Estimates for ideal, clean interfaces

tetragonal Sn(100) grown on cubic V(110) | surrogate r2SCAN+rVV10 | work of separation per unit area: 3.03 J m⁻²
cubic Yb(100) grown on cubic TiIr3(100) | surrogate r2SCAN+rVV10 | work of separation per unit area: 3.29 J m⁻²
Cmcm ScGe(001) on Immm Li2PdO2(001) | surrogate r2SCAN+rVV10 (remark: this method failed a lab check: work of separation) | work of separation per unit area: 1.39 J m⁻²
Fm-3m InTe(100) on P3121 IrGe4(10-11) | surrogate r2SCAN+rVV10 | work of separation per unit area: 0.93 J m⁻²